Surrogate-model predictions

Within ML-predicted r2SCAN+rVV10, Pbcn Mo<sub>2</sub>C (101) on top of R-3m PdCoO<sub>2</sub> (01-12) is found to have a work of separation of 3 J/m². Rh (111)/Ti-terminated Ti<sub>2</sub>AlC (0001) was studied in ML-predicted r2SCAN+rVV10 (remark: this method has passed no lab check, and failed one on pairs that react), where its work of separation equals 6.1 J/m². Fm-3m NbC (100) on top of P6<sub>3</sub>/mmc Hf<sub>2</sub>S (10-10) was studied in ML-predicted r2SCAN+rVV10, where its work of separation equals 2.1 J/m². I-42d ZnSnP2(100) on I-42m Ag2ZnSnS4(001) was studied in ML-predicted r2SCAN+rVV10, where its work of separation equals 0.5 J/m². Within ML-predicted r2SCAN+rVV10, P6<sub>3</sub>/mmc Hf (10-10) on top of I4<sub>1</sub>/amd ThSiO<sub>4</sub> (110) (remark: this method failed a lab check: work of separation) is found to have a work of separation of 2 J/m². Within ML-predicted r2SCAN+rVV10, Im-3m Cs (100) on top of Pm-3m YAg (111) is found to have a work of separation of 0.8 J/m². C2/c Ba<sub>2</sub>ZnO<sub>3</sub> (001) on top of Pbam PbZrO<sub>3</sub> (001) was studied in ML-predicted r2SCAN+rVV10, where its work of separation equals 1.7 J/m². Within ML-predicted r2SCAN+rVV10, F-43m GaSb (111)A on top of Fm-3m PbSe (111) is found to have a work of separation of 0.6 J/m². Within ML-predicted r2SCAN+rVV10, I4<sub>1</sub>/amd Zr<sub>9</sub>S<sub>2</sub> (001) on top of Pbca HfO<sub>2</sub> (001) (remark: this method failed a lab check: work of separation) is found to have a work of separation of 2.6 J/m². P6/mmm TaB<sub>2</sub> (0001) on top of C2/c SrAl<sub>4</sub>O<sub>7</sub> (100) was studied in ML-predicted r2SCAN+rVV10 (remark: this method failed a lab check: work of separation), where its work of separation equals 1 J/m². Within ML-predicted r2SCAN+rVV10, Ba (110)/NiSi<sub>2</sub> (111) (remark: this method has passed no lab check, and failed one on pairs that react) is found to have a work of separation of 2 J/m². P-62m TaN (10-11) on top of R3m NiS (11-20) was studied in ML-predicted r2SCAN+rVV10, where its work of separation equals 2.3 J/m².